Formula; Symmetry; Theory; Mean linear thermal expansion at 300 K by r2SCAN [10⁻⁶/K]
Hf2Ge; Pnma; ML-r2SCAN, quasi-harmonic to first order; 8